Task: estimate the ML-r²SCAN result for InNaRb2Sb2 in Ibam.
Answer: bulk modulus 17.3 GPa

Task: estimate the ML-r²SCAN result for SrPdTcO6 in P-31c.
Answer: bulk modulus 101 GPa

Q: What does ML-r²SCAN give for Cu2OSc2Ti2 in I4/mmm?
A: The bulk modulus is 125 GPa.

Q: What does ML-r²SCAN give for Ge8Ir8Se7S in Pbca?
A: The bulk modulus is 157 GPa.